1. CsYS2 [P63/mmc]: ML-r2SCAN+rVV10 (remark: without LO-TO splitting) highest phonon wavenumber at q = 0 (without LO–TO splitting) 299 cm⁻¹